Estimated by a model fitted to DFT

compound; symmetry; system; functional; remark; result
Sc2O3; Ia-3; Mn in interstitial configuration with charge +3, bixbyite; ML-r2SCAN; -; migration energy 1.26 eV
bixbyite In2O3; -; Mo on the In sublattice directly beside Te occupying one O site; estimated HSE06; -; binding energy (attraction positive) for Mo_In(+1) + Te_O(0) → Mo_In–Te_O(+1) 0.51 eV
θ-Al2O3; C2/m; Fe on Al's site next to Ge on Al's site; estimated HSE06; shallow levels aren't counted; +2/+1 ionization level above the VBM 0.29 eV
β-Ga2O3; -; nearest-neighbor pair of an extra, interstitial Cu atom and a Sn atom occupying a Ga site; ML-estimated HSE06; -; E_B (neutral) 0.84 eV
Hf0.5Zr0.5O2 in hafnia's polar orthorhombic form, with Hf and Zr in alternate (001) planes; -; nearest-neighbour pair of the O interstitial and an empty Zr lattice site; ML-estimated HSE06; shallow levels aren't counted; E(0/-2) − E_VBM 1.8 eV
monoclinic HfO2; P21/c; Br on O's site next to a vacancy of Hf; ML-estimated HSE06; -; defect-pair binding energy for Br_O(+1) + v_Hf(0) → Br_O–v_Hf(+1) 3.37 eV
monoclinic ZrO2; -; Ga at a site normally held by Zr immediately neighbouring the C_Zr substitutional defect; ML-predicted HSE06; -; pair binding energy at total charge -3 0.25 eV
wurtzite AlN; P63mc; vacancy of Al next to interstitial Li; ML-HSE06; -; association energy for v_Al(0) + Li_i(+1) → v_Al–Li_i(+1) 1.45 eV
hexagonal La2O3; -; complex of Lu occupying one La site and substitutional Ni on the La site at nearest-neighbour separation; ML-predicted HSE06; shallow levels aren't counted; +1/0 charge-state transition energy above the VBM 0.95 eV
tetragonal SrTiO3; -; +4 state of interstitially diffusing W; estimated r2SCAN; -; energy barrier for diffusion (excluding formation) 2.95 eV
zinc-blende GaAs; F-43m; complex of a barium atom occupying a gallium site and a vacant arsenic site; ML-predicted HSE06; shallow levels aren't counted; thermodynamic +2/0 level above the valence band 0.35 eV
diamond-cubic Ge; Fd-3m; nearest-neighbour configuration of the Ge monovacancy and one Cu atom in an interstitial position; ML-HSE06; shallow levels aren't counted; location of ε(-1/-2) above the valence band edge 0.39 eV
CdTe; F-43m; Re interstitial, q = +1, zinc-blende; ML-predicted HSE06; -; migration enthalpy 0.97 eV
Si; Fd-3m; chromium migration by the interstitial mechanism, diamond-cubic, charge +1; ML-estimated r2SCAN; -; kinetic barrier to long-range diffusion 0.79 eV
wurtzite ZnO; P63mc; 1NN complex of P substituting for Zn with a single Mg atom replacing Zn; ML-predicted HSE06; shallow levels aren't counted; +3/+1 level relative to the VBM 1.74 eV
zinc-blende AlAs; F-43m; Mg_Al-Sb_Al complex; ML-predicted HSE06; shallow levels aren't counted; position of the 0/-1 level above the VBM 1.64 eV